A fitted model's guesses for known or invented materials

According to ML-r²SCAN+rVV10, K3LaAc2Te6 [C2/m] has a shear modulus of 16.0 GPa.

At the ML-r2SCAN meta-GGA level, BaLaCuRuO6 [P1] shows a shear modulus of 56 GPa.